Machine-learning estimates, not calculations

Compound; Space group; Case; Theory; Result
SiGe, ordered as zinc blende (the real alloy is random); -; I in place of one Ge atom next to P substituting for Ge; ML-HSE06; binding energy of the +3 complex -0.43 eV
alpha-Al2O3; R-3c; Be in place of one Al atom paired with a N atom occupying an O site; surrogate HSE06; neutral complex dissociation energy 1.26 eV
SrTiO3; I4/mcm; mobile interstitial I carrying total charge +1, tetragonal; estimated HSE06; migration enthalpy 1.47 eV
3C-SiC; F-43m; complex of Si at an interstitial site and the Sn-on-C substitution at nearest-neighbour separation; surrogate HSE06; E_B (neutral) 0.46 eV